Surrogate-model predictions for known or invented materials (not simulated directly):

compound	method	remark	hole barrier from the first layer into the second [eV]
InGaAs (In fraction 0.875)/InAlAs (In fraction 0.125) heterojunction, pseudomorphic on GaAs(001)	ML-HSE06 + spin-orbit coupling	this method failed a lab check	0.7
Al0.375Ga0.625Sb/InP on InP(001)	ML-HSE06 + spin-orbit coupling	this method failed a lab check	1.1
ZnTe/In0.125Ga0.875As0.1875Sb0.8125 on CdSe0.75Te0.25(001)	ML-HSE06 + spin-orbit coupling	this method failed a lab check	-0.7
AlGaN (Al fraction 0.1875)/In0.25Al0.625Ga0.125N heterojunction, pseudomorphic on InN(0001)	ML-HSE06 + spin-orbit coupling	this method failed a lab check	0.1
ZnS0.6875Te0.3125/Si0.9375Ge0.0625 on GaAs(001)	ML-HSE06 + spin-orbit coupling	this method failed a lab check	-0.5
In0.75Ga0.25As0.4375P0.5625/InGaAs (In fraction 0.375) heterojunction, pseudomorphic on InP(001)	ML-HSE06 + spin-orbit coupling	this method failed a lab check	-0.3
AlGaAs (Al fraction 0.1875)/SiGe (Ge fraction 0.65625) heterojunction, pseudomorphic on Cd0.625Mg0.375S(110)	ML-HSE06 + spin-orbit coupling	this method failed a lab check	-0.5
In0.25Al0.75As0.0625Sb0.9375/InGaAs (In fraction 0.8125) heterojunction, pseudomorphic on GaSb(001)	ML-HSE06 + spin-orbit coupling	this method failed a lab check	0.3
In0.9375Al0.0625As0.625P0.375/InAlP (In fraction 0.6875) heterojunction, pseudomorphic on GaSb(001)	ML-HSE06 + spin-orbit coupling	this method failed a lab check	0.2
In0.75Ga0.25As0.625Sb0.375/AlSb heterojunction, pseudomorphic on GaSb(001)	ML-HSE06 + spin-orbit coupling	this method failed a lab check	0.1
InP/ZnCdSe (Zn fraction 0.625) heterojunction, pseudomorphic on InP(001)	ML-HSE06 + spin-orbit coupling	this method failed a lab check	0.3
In0.3125Ga0.6875P/Al0.9375Ga0.0625P on GaAs0.9375Sb0.0625(001)	ML-HSE06 + spin-orbit coupling	this method failed a lab check	0.4
InAsP (P fraction 0.9375)/InAlAs (In fraction 0.5) heterojunction, pseudomorphic on InP(001)	ML-HSE06 + spin-orbit coupling	this method failed a lab check	-0.1
In0.6875Al0.3125As0.75Sb0.25/In0.1875Al0.0625Ga0.75Sb heterojunction, pseudomorphic on GaSb(001)	ML-HSE06 + spin-orbit coupling	this method failed a lab check	-0.5
HgMgS (Hg fraction 0.625)/SiGe (Ge fraction 0.6875) heterojunction, pseudomorphic on Ge(001)	ML-HSE06 + spin-orbit coupling	this method failed a lab check	-1.3
AlAsP (P fraction 0.125)/Al0.125Ga0.875As0.875Sb0.125 heterojunction, pseudomorphic on InP(001)	ML-HSE06 + spin-orbit coupling	this method failed a lab check	-0.6